Machine-learning estimates (not simulated directly).

Crystal	Space group	Functional	Result
orthorhombic Y2PtRh3	Immm, no. 71	ML-DFT-r2SCAN	ε2 at 1.25 eV excluding the intraband (Drude) term 38.4
Cu3Au (111) on Ga-ended Ti2GaC (0001)	-	ML-r2SCAN+rVV10	interfacial separation 2.05 Å